All results below come from a machine-learned surrogate that estimates what the named method would give; none is a calculation or measurement. Some random noise has been added.

With exchange and correlation described by surrogate HSE06, the pairing energy (isolated neutral defects minus neutral pair, positive if bound) for the La_Mo substitutional defect next to Br on the Se sublattice in monolayer MoSe2 is 2.06 eV.
Evaluating the pair dissociation energy (energy needed to split the neutral pair into isolated neutral defects) for one Zn atom in place of a host Ti atom immediately neighbouring interstitial Ti in TiO2 (I41/amd) with surrogate HSE06 gives 4.9 eV.
The surrogate HSE06 prediction for the neutral-pair binding energy of a complex of an interstitial vanadium atom and interstitial Hf at nearest-neighbour separation in β-Si3N4 is 1.3 eV.
For the nearest-neighbour configuration of Br occupying one O site and Si on the O sublattice in LaAlO3 (remark: all defects neutral), the pair binding energy at the surrogate HSE06 level of theory is 3.3 eV.
Result for the Ga-on-N substitution and an extra Pd atom between lattice sites on neighbouring sites in Si2N2O, surrogate HSE06 level, pair binding energy (neutral charge states, negative if unbound): 5.9 eV.
Our surrogate HSE06 estimate of the pair binding energy for a defect pair in Al2O3 (C2/m) with Zn substituting for Al next to an extra vanadium atom between lattice sites (remark: all defects neutral) is 6.6 eV.
Going by surrogate HSE06, the pair binding energy for the 1NN complex of Te substituting for Se with a vacancy on the Se sublattice in monolayer WSe2 (remark: all defects neutral) should be about 0.75 eV.
For one Nb atom in an interstitial position and Ti at an interstitial site in adjacent positions in the BeO (P63mc) lattice, the pairing energy (isolated neutral defects minus neutral pair, positive if bound) expected from surrogate HSE06 is 1.0 eV.
Next is vanadium at an interstitial site directly beside Cr on the Si sublattice in ZrSiO4 (I41/amd), where surrogate HSE06 puts the defect-pair binding energy (all species neutral, positive for attraction) at 5.0 eV.
The surrogate HSE06 prediction for the binding energy (cost of moving the two defects far apart, all species neutral) of bulk 2H-WSe2 with the O_i defect sitting right next to Ag occupying one W site is 0.9 eV.
The association energy (energy released on pairing, with all species neutral) for monolayer MoSe2 with a vacant Mo site sitting right next to Pd substituting for Mo, according to surrogate HSE06, is 1.0 eV.
With exchange and correlation described by surrogate HSE06, the pair binding strength (energy by which the neutral pair lies below its separate neutral constituents) for 4H-SiC containing Pd at an interstitial site and the Si monovacancy as nearest neighbours is about 9.3 eV.
Surrogate HSE06 predicts the binding energy (drop in energy from two distant neutral defects to one neutral pair) for AlAs containing Ni at an interstitial site and Te occupying one As site as nearest neighbours to be about 0.3 eV.
Q: What is the surrogate HSE06 binding energy for Mn substituting for La directly beside As occupying one La site in hexagonal La2O3 (remark: all defects neutral)? A: 0.9 eV.
